Task: estimate the ML-r2SCAN+rVV10 with HSE06 band edges result for Fm-3m HoAs(100) on Cmm2 V2MoO8(010) (remark: this method failed a lab check; 4f levels left out).
Answer: Schottky barrier height for electrons -0.06 eV

Q: What does ML-r2SCAN+rVV10 with HSE06 band edges give for I4/m Nb5Te4(110) on P4/ncc Sr3SiO5(101) (remark: this method failed a lab check)?
A: The Schottky barrier height for electrons is 2.31 eV.

Task: estimate the ML-r2SCAN+rVV10 with HSE06 band edges result for Im-3m Ta(100) on R-3m RbSmSe2(11-20) (remark: this method failed a lab check; 4f levels left out).
Answer: Schottky barrier height for electrons 0.30 eV

Task: estimate the ML-r2SCAN+rVV10 with HSE06 band edges result for a cubic CuS2(110)/cubic IrP3(110) stack (remark: this method failed a lab check).
Answer: Schottky barrier height for electrons 1.05 eV

Task: estimate the ML-r2SCAN+rVV10 with HSE06 band edges result for a hexagonal WN(10-10)/cubic LiCl(100) stack (remark: this method failed a lab check).
Answer: Schottky barrier height for electrons 4.96 eV

Task: estimate the ML-r2SCAN+rVV10 with HSE06 band edges result for a cubic TaN(100)/cubic CoSb3(110) stack (remark: this method failed a lab check).
Answer: Schottky barrier height for electrons 0.78 eV

Task: estimate the ML-r2SCAN+rVV10 with HSE06 band edges result for P4/mmm BaNb4O6(001) on P-3m1 ThCu2P2(0001) (remark: this method failed a lab check).
Answer: Schottky barrier height for electrons -0.21 eV

Task: estimate the ML-r2SCAN+rVV10 with HSE06 band edges result for a cubic VRh3(100)/tetragonal Ba2ZnN2(001) stack (remark: this method failed a lab check).
Answer: Schottky barrier height for electrons 0.21 eV

Q: What does ML-r2SCAN+rVV10 with HSE06 band edges give for a tetragonal Ti5Se4(100)/rhombohedral Fe2O3(0001) stack (remark: this method failed a lab check)?
A: The Schottky barrier height for electrons is 1.03 eV.

Task: estimate the ML-r2SCAN+rVV10 with HSE06 band edges result for a cubic Cu(110)/hexagonal InN(10-10) stack (remark: this method failed a lab check).
Answer: Schottky barrier height for electrons -0.61 eV

Q: What does ML-r2SCAN+rVV10 with HSE06 band edges give for a cubic Au(111)/tetragonal SnO2(100) stack (remark: this method failed a lab check)?
A: The Schottky barrier height for electrons is -0.22 eV.

Q: What does ML-r2SCAN+rVV10 with HSE06 band edges give for a cubic Al(100)/orthorhombic Ba2PdF6(100) stack (remark: this method failed a lab check)?
A: The Schottky barrier height for electrons is 1.04 eV.

Q: What does ML-r2SCAN+rVV10 with HSE06 band edges give for an orthorhombic CaTi2O4(001)/HfO2(100) (Pca21) stack, coincidence cell 2 (remark: this method failed a lab check)?
A: The Schottky barrier height for electrons is 1.28 eV.

Task: estimate the ML-r2SCAN+rVV10 with HSE06 band edges result for a cubic ScSb(100)/cubic BAs(110) stack (remark: this method failed a lab check).
Answer: Schottky barrier height for electrons 1.29 eV

Task: estimate the ML-r2SCAN+rVV10 with HSE06 band edges result for a cubic TmAu(110)/rhombohedral SrZrN2(10-14) stack (remark: this method failed a lab check; 4f levels left out).
Answer: Schottky barrier height for electrons -0.32 eV

Q: What does ML-r2SCAN+rVV10 with HSE06 band edges give for a cubic NdSe(100)/cubic TbN(100) stack (remark: this method failed a lab check; 4f levels left out)?
A: The Schottky barrier height for electrons is -0.38 eV.

Task: estimate the ML-r2SCAN+rVV10 with HSE06 band edges result for a tetragonal V5Si3(100)/cubic Bi4Ge3O12(100) stack (remark: this method failed a lab check).
Answer: Schottky barrier height for electrons 1.65 eV

Task: estimate the ML-r2SCAN+rVV10 with HSE06 band edges result for a cubic ZrRh3(100)/orthorhombic BaTiO3(100) stack (remark: this method failed a lab check).
Answer: Schottky barrier height for electrons 0.38 eV

Q: What does ML-r2SCAN+rVV10 with HSE06 band edges give for a hexagonal Ti2InN(0001)/monoclinic As2Se3(010) stack, coincidence cell 2 (remark: this method failed a lab check)?
A: The Schottky barrier height for electrons is 1.31 eV.

Q: What does ML-r2SCAN+rVV10 with HSE06 band edges give for P-6m2 WC(10-11) on R-3m RbHoO2(10-14) (remark: this method failed a lab check; 4f levels left out)?
A: The Schottky barrier height for electrons is 1.04 eV.

Task: estimate the ML-r2SCAN+rVV10 with HSE06 band edges result for an orthorhombic NiSb2(110)/rhombohedral Cs2O(0001) stack (remark: this method failed a lab check).
Answer: Schottky barrier height for electrons 1.70 eV

Q: What does ML-r2SCAN+rVV10 with HSE06 band edges give for a cubic ZrN(100)/tetragonal AgGaS2(101) stack (remark: this method failed a lab check)?
A: The Schottky barrier height for electrons is 0.64 eV.

Q: What does ML-r2SCAN+rVV10 with HSE06 band edges give for a cubic ZrN(100)/cubic CaSe(100) stack (remark: this method failed a lab check)?
A: The Schottky barrier height for electrons is 0.16 eV.

Q: What does ML-r2SCAN+rVV10 with HSE06 band edges give for Fm-3m Pd(111) on Pmn21 Ag3PS4(110) (remark: this method failed a lab check)?
A: The Schottky barrier height for electrons is 1.29 eV.